Estimated by a model fitted to DFT

## InGaZnO$_{4}$ (P2/m, monoclinic), F atom occupying an O lattice site paired with Be at an interstitial site (F$_\text{O}$–Be$_\text{i}$), ordered alloy
ML-estimated HSE06 results
E$_{b}$ (F$_\text{O}^{•}$ + Be$_\text{i}^{••}$ → (F$_\text{O}$-Be$_\text{i}$)$^{•••}$, positive means attraction): -0.71 eV

## m-HfO$_{2}$, Al atom occupying a Hf lattice site paired with a Be atom occupying a Hf lattice site (Al$_\text{Hf}$–Be$_\text{Hf}$)
ML-predicted HSE06 results
remark: shallow levels aren't counted
(-/3-) CTL above the VBM: 1.99 eV

## GaAs (F$\bar{4}$3m, cubic), vacancy-mediated C diffusion on the As sublattice, zinc-blende, +2 charge state
ML-r2SCAN results
migration barrier: 2.18 eV

## Al$_{2}$O$_{3}$ (C2/m, monoclinic), vacancy-mediated Cl diffusion on the O sublattice, θ-phase, -1 charge state
ML-HSE06 results
migration barrier: 4.82 eV